Cu(001) on Na2O(111) (antifluorite structure) by ML-r2SCAN+rVV10 with HSE06 band edges => Schottky barrier height for electrons 2.47 eV
amorphous Si4As10Sb5Te81 by ML-r2SCAN+D3 (remark: a learned potential made the glass) => predicted bandgap without tail states 0.91 eV
monoclinic La6YAl2CrS14 (P2/c), 300 K by ML-r2SCAN+rVV10 => lattice contribution to thermal conductivity in the isotopically pure limit 1.30 W/m-K
Si0.34375Ge0.625Sn0.03125/Al0.25Ga0.75As0.625Sb0.375, coherently strained to (001)-oriented In0.25Ga0.75As by ML-HSE06 with spin–orbit coupling (remark: this method failed a lab check) => conduction band offset (second layer relative to the first layer) 0.37 eV
orthorhombic Co4GeB (Pnma), (011) facet by ML-r²SCAN => E_surf 1.84 J m⁻²
orthorhombic Hf2Zn2Ge (Cmmm) by ML-r²SCAN => bulk modulus 130 GPa
ScPbSb (P4/nmm) by ML-r2SCAN+rVV10 => bulk modulus 60 GPa
rhombohedral Rb6AlGe2 (R-3m), (01-12) facet by ML-r2SCAN+rVV10 => work function 1.94 eV
monoclinic AgPt2OS2 (C2/m), neutral silver vacancy, silver-rich environment by ML-r2SCAN+rVV10 => formation enthalpy 0.74 eV
F4O4S3 (Amm2), (101) surface by ML-r²SCAN => E_surf 0.05 J m⁻²
amorphous P68Li23Ge9 oxide by ML-r2SCAN+rVV10 (remark: a learned potential made the glass) => material density 2.67 g/cm3
orthorhombic SrCaZnAsP (Cmc2_1) by ML-r²SCAN => static dielectric constant κ 16.4
monoclinic Bi2CoTiO6 (P2_1/c) by ML-r2SCAN+U => mh* 2.45 m0
CaCo4Si5O15 (P-1), neutral O vacancy, O-rich by ML-r2SCAN+U => formation enthalpy 5.48 eV
Si0.59Mg0.19Y0.15Hf0.07O1.262N0.315 glass by ML-r2SCAN+rVV10 (remark: a learned potential made the glass) => formation energy relative to the pure elements -2.76 eV/atom
tetragonal Mg3As4Ir6Se2 (I4/mmm) by ML-r²SCAN => plasma frequency 3.25 eV
P-3m1 CaI2(0001) on R-3m KLuS2(0001), fit 2 by ML-r2SCAN+rVV10 with HSE06 band edges => valence band offset (film relative to the substrate) -3.87 eV
monoclinic MgNiGaO4 (C2/c) by ML-r2SCAN+U and HSE06 => static dielectric constant κ 9.8
NbRh3(100)/BeTe(100) contact by ML-r2SCAN+rVV10 with HSE06 band edges (remark: this method failed a lab check) => Schottky barrier height for electrons 1.96 eV
monoclinic Cu2ZnSiO2S2 (Pc), (010) facet by ML-r²SCAN => ionization energy 5.04 eV
wurtzite-type BeO(11−20) with a Pt(111) overlayer by ML-r2SCAN+rVV10 with HSE06 band edges => Schottky barrier height for electrons 5.97 eV
a-SiO2/a-HfO2 interface with Dy–Ca oxide interlayer (cation ratio 50:50, total cation dose 10.9×10¹⁴ cm⁻²) by ML-r²SCAN (remark: a learned potential made the glass; this method failed a lab check; the HfO2 is largely crystalline) => ΔVth -0.668 V
monoclinic Ba2Y2O5 (C2/m) by ML-r²SCAN => isotopically pure average lattice thermal conductivity at 300 K (r2SCAN, BTE) 4.7 W/m-K
monoclinic Cs2RbK3I6 (C2/m) by ML-r2SCAN+rVV10 => CBM effective mass 0.35 m0
In0.1875Ga0.8125Sb/Al0.375Ga0.625As0.625Sb0.375 on AlAs0.5625Sb0.4375(110) by ML-HSE06 with spin–orbit coupling (remark: this method failed a lab check) => conduction band offset (second layer relative to the first layer) 0.11 eV
hexagonal Ru7Pt3 (P6_3mc), Pt_Ru + Ru_Pt antisite pair, charge: 0 by ML-r²SCAN => antisite pair formation energy (nearby sites) -0.05 eV
amorphous As46Al29La25 oxide by ML-r²SCAN (remark: a learned potential made the glass) => predicted Eg including tail states 3.84 eV
Al0.8125Ga0.1875As0.75Sb0.25/CdSe, coherently strained to (001)-oriented GaSb by ML-HSE06 with spin–orbit coupling (remark: this method failed a lab check) => conduction band offset (second layer relative to the first layer) -0.78 eV
orthorhombic VCo6Al5 (Cmmm), neutral cobalt vacancy, cobalt-rich environment by ML-r²SCAN => formation enthalpy 1.46 eV
Li(110) on ScVO4(100) by ML-r2SCAN+rVV10 (remark: this method failed a lab check) => interface separation energy 1.73 J m⁻²
amorphous Cu55Ti45 oxide by ML-r²SCAN (remark: a learned potential made the glass) => DC dielectric constant 22.7
Ga16Ge14Si10Te25S35 glass by ML-r2SCAN+D3 (remark: a learned potential made the glass) => energy of formation (E_form) -0.35 eV/atom